# Learned estimates of DFT results for known or invented materials (not calculations)

We ran ML-HSE06 on TaIn₃Se₄ (Fdd2) and found that its high-frequency dielectric constant is 9.2.
When Ru₉Fe₇Ga₉La (P4/mmm) is calculated with ML-r2SCAN, the intraband plasma frequency is 2.75 eV.
We ran ML-HSE06 on NpSrCs₂Se₄ (P-1) and found that its estimated E_gap is 2.04 eV.
We ran ML-HSE06 + SOC on the InGaAs (68.75% In)/InAs heterojunction, pseudomorphic on GaAs(001) (remark: this method failed a lab check) and found that its valence band step from InAs to In₀.₆₈₇₅Ga₀.₃₁₂₅As is -0.09 eV.